Predictions of a model fitted to DFT for materials that may not exist (not first-principles results).

Calculations on Al on In's site in K3Al3In3Sb3P4 [P21] (in the growth that favours it most) with ML-r2SCAN+rVV10 with HSE06 band edges (remark: further charges may be stable) yield a formation energy with Fermi level in mid gap of -0.05 eV.
Calculations on LiTe2H7C2N2 [C2/c, No. 15] with ML-r2SCAN and r2SCAN+rVV10 yield a static dielectric constant of 7.8.